Estimates, from a fitted model

# ML-estimated E_g [eV]; ML-estimated Young's modulus [GPa]; ML-estimated Debye temperature θ_D [K]; ML-estimated formation enthalpy [eV/atom]
PtGeSe$_{4}$, 1.1, 57, 214, -0.37
Ag$_{2}$SrPtS$_{4}$, 1.4, 45.1, 193, -0.75
BaCd$_{2}$CoAs$_{3}$, 0.54, 76, 226, -0.52
KInOs₂O₆, 0.30, 149, 347, -1.40
TiV$_{2}$O$_{4}$, 0.42, 175, 552, -2.75
Li$_{2}$CoSnSe$_{4}$, 1.5, 38.1, 223, -0.78
GdMg$_{4}$B$_{3}$O$_{10}$, 6.3, 169, 619, -3.12
hexagonal VSe$_{0.47}$S$_{1.53}$ (space group P6$_{3}$/mmc, No. 194), 0.58, 59, 283, -0.94
N$_{2}$RbTa, 2.6, 82, 252, -1.01
Ca(BiO$_{3}$)$_{2}$, 2.5, 108, 318, -1.50
trigonal Zn(HS)$_{2}$ (space group P-3m1, No. 164), 4.3, 30.3, 260, -0.51
orthorhombic Ba$_{0.05}$Eu$_{0.95}$Cu$_{2}$GeSe$_{4}$ (space group Ama2, No. 40), 1.8, 56, 216, -0.85
monoclinic Ca$_{2}$ScBiO$_{6}$ (space group P2$_{1}$/c, No. 14), 2.7, 187, 485, -2.76
K$_{2}$Co$_{3}$Ge$_{4}$O$_{12}$, 3.2, 93, 395, -1.85
Lu$_{0.92}$Bi$_{0.08}$H$_{2}$SeNO$_{7}$, 4.2, 41.8, 269, -1.35
BeDyAgTe$_{3}$, 1.3, 54, 188, -0.83
Bi$_{2}$Mo$_{0.8}$W$_{0.2}$O$_{6}$, 2.6, 96, 291, -1.68
orthorhombic Cs$_{2}$Sn$_{2}$Hg$_{3}$S$_{8}$ (space group Aea2, No. 41), 2.6, 27.4, 145, -0.67
orthorhombic SmTi$_{0.03}$P$_{0.97}$S (space group Pnma, No. 62), 1.2, 120, 346, -1.76
Al0.8Au0.2Br3 (space group P21/c), 2.6, 11.1, 114, -1.13
Al$_{0.47}$Ga$_{0.53}$PO$_{4}$, 7.4, 65, 439, -2.72
BaLiB$_{0.92}$Al$_{0.08}$O$_{3}$, 6.1, 84, 376, -2.94
Cd$_{3}$Na$_{2}$Te$_{4}$, 2.0, 27.3, 146, -0.67
CaCr$_{2}$O$_{7}$, 2.3, 40.3, 309, -2.08
Al0.41In0.03Ga0.56As0.05N0.95, 3.6, 266, 664, -1.02
monoclinic RbEr$_{2}$S$_{6.3}$AsSe$_{0.7}$ (space group C2/c, No. 15), 2.2, 47.9, 229, -1.35
K$_{2}$Ag$_{5}$O$_{6}$, 1.1, 40.2, 208, -0.48
monoclinic Mo$_{2}$SeO$_{3}$ (space group Pm, No. 6), 1.2, 162, 409, -1.70
Cs$_{2}$CdGe$_{2}$S$_{6}$, 3.0, 28.1, 178, -0.93
Ca$_{3}$Cr$_{2}$SO$_{9}$, 2.7, 134, 520, -2.69
Ca2NiOs0.7Nb0.3O6, 0.59, 155, 441, -2.32
Zn$_{0.3}$Cd$_{1.7}$TeS, 1.7, 46.8, 188, -0.63